Estimated by a model fitted to DFT

## Au(001) on LaPO4(010) (monazite structure)
ML-r²SCAN+rVV10 results
remark: this method failed a lab check: a work of adhesion's change between two substrates
work of interfacial separation per unit area: 0.55 J/m²

## film of tetragonal TbAsO4(110) on tetragonal CaO2(001)
ML-r²SCAN+rVV10 results
interface separation energy: 0.85 J/m²

## film of cubic Ni3Si(110) on cubic V3Ge(110)
ML-r²SCAN+rVV10 results
interface separation energy: 6.3 J/m²

## film of rhombohedral LiRhO2(0001) on orthorhombic Ta3N5(001)
ML-r²SCAN+rVV10 results
interface separation energy: 2.05 J/m²